Estimates for ideal, clean interfaces

* Zr (0001)/CaSnO$_3$ (001): estimated r²SCAN+rVV10 (remark: this method failed a lab check: a work of adhesion's change between two substrates) W$_{sep}$ 4.68 J/m2
* Bi$_2$Ru$_2$O$_7$ (110) on a K$_3$AuO (110) substrate: estimated r²SCAN+rVV10 (remark: this method failed a lab check: work of separation) W$_{sep}$ 0.9 J/m2
* LaTe (100) on a SrAg$_5$ (10$\bar{1}$0) substrate: estimated r²SCAN+rVV10 W$_{sep}$ 1.06 J/m2
* Ti$_2$C (110) on an Au (110) substrate: estimated r²SCAN+rVV10 W$_{sep}$ 4.43 J/m2